At the ML-r²SCAN level, the (100) surface of Gd2GeO5 [P21/c, #14] shows an ionization energy of 6.0 eV.
At the ML-r²SCAN level, the (101) surface of H2S [I41/amd] shows an ionization energy of 6.9 eV.